Surrogate-model predictions

ML-r²SCAN+rVV10 predicts that monoclinic HfS3(001) deposited on tetragonal CuBSe2(101) has a work of separation W_sep of 0.4 J/m^2.